Calculated results with some random noise added

Formula & Space group & System & Theory & Remark & Result \\
\hline
O1 Zn1 & - & pair made of a substitutional Cl impurity at the O site and a missing O atom & approximate HSE06 & - & E$_{bind}$ for neutral pair from neutral constituents (> 0 is attractive) 0.35 eV \\
baddeleyite (ZrO$_2$) & - & pair made of a substitutional Mg impurity at the Zr site and a substitutional N impurity at the O site & approximate HSE06 & - & (2+/1+) CTL above the VBM 2.61 eV \\
monoclinic Ga$_2$O$_3$ & - & pair made of a substitutional Hf impurity at the Ga site and a missing Ga atom & approximate HSE06 & Hf_Ga–v_Ga can rearrange into a lower defect & (0/2-) CTL above the VBM 2.27 eV \\
cubic diamond (C) & - & pair made of a Be substitutional and the C self-interstitial & approximate HSE06 & Be_C–C_i(+2) has rearranged away from the named sites; Be_C–C_i(0) has rearranged away from the named sites & (2+/0) CTL above the VBM 2.1 eV \\
α-quartz SiO$_2$ & P3$_2$21 & pair made of a substitutional B impurity at the Si site and a substitutional Sn impurity at the Si site & approximate HSE06 & - & E$_{bind}$ for neutral pair from neutral constituents (> 0 is attractive) -0.19 eV \\
ZrSiO4 & I41/amd & La on Zr's site next to P on Si's site & approximate HSE06 & - & E$_{bind}$ for (La$_\text{Zr}$-P$_\text{Si}$) (q = 0) from La$_\text{Zr}$ (q = -1) + P$_\text{Si}$ (q = +1) (> 0 is attractive) 0.5 eV \\
2H-MoS$_2$ & - & pair made of a substitutional Cl impurity at the S site and a substitutional Cl impurity at the S site & approximate HSE06 & - & E$_{bind}$ for Fermi energy at the conduction band edge (> 0 is attractive) 0.27 eV \\
cubic Y$_2$O$_3$ & Ia$\bar{3}$ & pair made of a substitutional F impurity at the O site and a missing Y atom & approximate HSE06 & the host may rearrange around F_O–v_Y(+2); the host may rearrange around v_Y(+2); a lower state of v_Y(+2) may be missing & E$_{bind}$ for Fermi level at the host's own trapped hole's level (> 0 is attractive) 0.11 eV \\